Learned estimates of DFT results for possibly hypothetical materials (not calculations)

When a trigonal magnesium iodide (0001)/tetragonal MgAs₄(100) stack is calculated with ML-r2SCAN+rVV10 (remark: this method failed a lab check), the interface separation energy is 0.17 J/m^2.
When a tetragonal tin dioxide (100)/tetragonal Cu₂HgGeS₄(001) stack is calculated with ML-r2SCAN+rVV10 (remark: this method failed a lab check), the interface separation energy is 0.41 J/m^2.
We ran ML-r2SCAN+rVV10 on a rhombohedral KHoS₂(0001)/cubic yttrium platinum antimonide (110) stack (remark: this method failed a lab check) and found that its interface separation energy is 0.41 J/m^2.
We ran ML-r2SCAN+rVV10 on a cubic germanium(110)/tetragonal diiron boride (101) stack (remark: this method failed a lab check) and found that its interface separation energy is 2.62 J/m^2.
When an orthorhombic dicesium trisulfide (010)/tetragonal bismuth oxychloride (001) stack is calculated with ML-r2SCAN+rVV10 (remark: this method failed a lab check), the interface separation energy is 0.27 J/m^2.
When Cmcm Fe3Al2Si4(010) on P63mc AlN(11-20) is calculated with ML-r2SCAN+rVV10 (remark: this method failed a lab check), the interface separation energy is 2.45 J/m^2.
When a tetragonal copper aluminum disulfide (110)/orthorhombic AlGaN₂(010) [wurtzite (10-10)] stack is calculated with ML-r2SCAN+rVV10 (remark: this method failed a lab check), the interface separation energy is 1.45 J/m^2.
We ran ML-r2SCAN+rVV10 on a cubic aluminum(100)/rhombohedral Ca₂AsI(0001) stack (remark: this method failed a lab check) and found that its interface separation energy is 0.18 J/m^2.
We ran ML-r2SCAN+rVV10 on R-3m Bi(0001) on I-42d CaGeN2(110) (remark: this method failed a lab check) and found that its interface separation energy is 0.57 J/m^2.
When Pnma YAlO3(100) on Ibam SiS2(100) is calculated with ML-r2SCAN+rVV10 (remark: this method failed a lab check), the interface separation energy is 0.35 J/m^2.
We ran ML-r2SCAN+rVV10 on I4/mmm MoSi2(110) on P4/mmm MnPt(110) (remark: this method failed a lab check) and found that its interface separation energy is 3.81 J/m^2.
We ran ML-r2SCAN+rVV10 on Fm-3m BaO(100) on P63/mmc WB2(10-12) (remark: this method failed a lab check) and found that its interface separation energy is 1.36 J/m^2.
We ran ML-r2SCAN+rVV10 on a cubic rubidium hydride (100)/orthorhombic Pb₂OClF(010) stack (remark: this method failed a lab check) and found that its interface separation energy is 0.19 J/m^2.
When P6/mmm LaGa2(0001) on Pmc21 ScAlN2(010) [wurtzite (10-10)], fit 3 is calculated with ML-r2SCAN+rVV10 (remark: this method failed a lab check), the interface separation energy is 1.91 J/m^2.
We ran ML-r2SCAN+rVV10 on a trigonal BaMg₂P₂(0001)/orthorhombic tin tungstate (010) stack (remark: this method failed a lab check) and found that its interface separation energy is 0.67 J/m^2.
When a cubic indium phosphide (100)/cubic barium stannate (100) stack is calculated with ML-r2SCAN+rVV10 (remark: this method failed a lab check), the interface separation energy is 1.49 J/m^2.
We ran ML-r2SCAN+rVV10 on a monoclinic zirconium tritelluride (001)/cubic strontium titanate (110) stack (remark: this method failed a lab check) and found that its interface separation energy is 0.35 J/m^2.
When C2/c Y2GeO5(110) on I4/mmm TaNi2(110) is calculated with ML-r2SCAN+rVV10 (remark: this method failed a lab check), the interface separation energy is 2.08 J/m^2.
When a rhombohedral Ti₈C₅(0001)/trigonal Mg₄Ta₂O₉(0001) stack is calculated with ML-r2SCAN+rVV10 (remark: this method failed a lab check), the interface separation energy is 2.12 J/m^2.
We ran ML-r2SCAN+rVV10 on an orthorhombic tantalum(V) nitride (001)/hafnium oxide (010) (Pbca) stack (remark: this method failed a lab check) and found that its interface separation energy is 2.28 J/m^2.
We ran ML-r2SCAN+rVV10 on an orthorhombic barium titanate (010)/rhombohedral sodium bifluoride (011̄2) stack (remark: this method failed a lab check) and found that its interface separation energy is 0.94 J/m^2.
We ran ML-r2SCAN+rVV10 on a cubic Co₂MnSi(110)/trigonal silicon ditelluride (101̄0) stack (remark: this method failed a lab check) and found that its interface separation energy is 2.10 J/m^2.
When an orthorhombic yttrium borate (100)/rhombohedral sodium yttrium sulfide (101̄4) stack is calculated with ML-r2SCAN+rVV10 (remark: this method failed a lab check), the interface separation energy is 1.06 J/m^2.
When a cubic silver(100)/cubic copper(I) chloride (100) stack is calculated with ML-r2SCAN+rVV10 (remark: this method failed a lab check), the interface separation energy is 0.99 J/m^2.
We ran ML-r2SCAN+rVV10 on an orthorhombic sodium magnesium fluoride (001)/tetragonal copper gallium diselenide (101) stack, fit 3 (remark: this method failed a lab check) and found that its interface separation energy is 0.45 J/m^2.
When an orthorhombic molybdenum digermanide (001)/hexagonal zinc oxide (112̄0) stack is calculated with ML-r2SCAN+rVV10 (remark: this method failed a lab check), the interface separation energy is 1.94 J/m^2.
When a hexagonal molybdenum phosphide (101̄1)/orthorhombic disilicon dinitride oxide (010) stack, fit 2 is calculated with ML-r2SCAN+rVV10 (remark: this method failed a lab check), the interface separation energy is 2.13 J/m^2.
We ran ML-r2SCAN+rVV10 on P-6m2 MoC(11-20) on R-3m Sb(0001) (remark: this method failed a lab check) and found that its interface separation energy is 1.69 J/m^2.
When I-4 Ni3P(110) on P42/mnm ZnSb2O6(100) is calculated with ML-r2SCAN+rVV10 (remark: this method failed a lab check), the interface separation energy is 1.55 J/m^2.
We ran ML-r2SCAN+rVV10 on Pmmm KAuO2(001) on Pm-3m BaSnO3(110) (remark: this method failed a lab check) and found that its interface separation energy is 0.41 J/m^2.
When a cubic ThGe(100)/V₂GaGe(0001) (P6₃/mmc) stack is calculated with ML-r2SCAN+rVV10 (remark: this method failed a lab check), the interface separation energy is 3.16 J/m^2.
We ran ML-r2SCAN+rVV10 on an orthorhombic copper antimony disulfide (100)/cubic gallium arsenide (110) stack (remark: this method failed a lab check) and found that its interface separation energy is 0.56 J/m^2.